Machine-learning estimates, not calculations

Crystal & Space group & System & Method & Remark & Result \\
\hline
HfO2 & Pca21 & F on O's site next to interstitial Fe & ML-HSE06 & shallow levels aren't counted & trap level E$_t$ − E$_v$ (+/-) 5.1 eV \\
alpha-Al$_2$O$_3$ & R-3c, rhombohedral & complex formed by sodium at the aluminum position and antisite aluminum on the oxygen sublattice (Na$_{Al}$–Al$_{O}$) & ML-predicted HSE06 & shallow levels aren't counted & trap level E$_t$ − E$_v$ (+/-) 4.72 eV \\
hexagonal La$_2$O$_3$ & - & complex formed by chromium in an interstitial position and yttrium at the lanthanum position (Cr$_{i}$–Y$_{La}$) & estimated HSE06 & shallow levels aren't counted & trap level E$_t$ − E$_v$ (+/0) 3.72 eV \\